Approximate values: calculated results with some random noise added.

Going by approximate HSE, the transition level above valence band (-1/-4) for the (Zr_Hf–Vac_Hf) defect complex in monoclinic HfO2 (remark: the host may rearrange around Zr_Hf–v_Hf(-1); Zr_Hf–v_Hf(-4) may not be converged) should be about 2.42 eV.
The approximate r²SCAN data give the transition level above valence band (-1/-2) for the (Al_Si–Vac_O) defect complex in sinoite (Si2N2O) (remark: at or just beyond a band edge in HSE06) as 5.79 eV.
The entry for B on Si's site next to Zr on Si's site in α-quartz SiO2 (P3221) records the approximate PBE0 transition level above valence band (0/-1) as about 2.3 eV.
If approximate r²SCAN is used for the (Se_Si–Zn_Si) defect complex in Si (remark: at or just beyond a band edge in HSE06), the resulting transition level above valence band (0/-1) is about 0.76 eV.
The predicted transition level above valence band (+1/0) for Al on Sc's site next to Zr on Sc's site in cubic Sc2O3 (Ia-3), using approximate PBE0, is about 5.80 eV.
The table lists the approximate HSE transition level above valence band (+4/+2) for the (Ga_Mg–N_O) defect complex in MgO (remark: Ga_Mg–N_O(+4) may not be converged) as -0.4 eV.
Checked the approximate PBE0 transition level above valence band (0/-2) for Ga on Al's site next to Ga on Al's site in alpha-Al2O3 (R-3c) (remark: some electrons of Ga_Al–Ga_Al(-2) may be the host's own) and got 8.2 eV.
With exchange and correlation described by approximate r²SCAN, the transition level above valence band (0/-1) for Sc on Hf's site next to Si on Hf's site in HfO2 (Pca21) is 0.7 eV.
For S on N's site next to S on N's site in wurtzite AlN (P63mc), the approximate HSE transition level above valence band (+2/+1) is about 5.15 eV.
The approximate r²SCAN transition level above valence band (0/-1) for the (Mg_Ga–Vac_Ga) defect complex in GaN (remark: the host may rearrange around Mg_Ga–v_Ga(0); Mg_Ga–v_Ga can rearrange into a lower defect) is about -0.1 eV.
Checked the approximate PBE0 transition level above valence band (-2/-3) for the (N_O–Vac_Mg) defect complex in MgO (remark: N_O–v_Mg can rearrange into a lower defect) and got 4.90 eV.
The approximate PBE0 result for the transition level above valence band (-1/-2) of the (Ge_Si–Vac_N) defect complex in beta-Si3N4 (P63/m) is 5.64 eV.
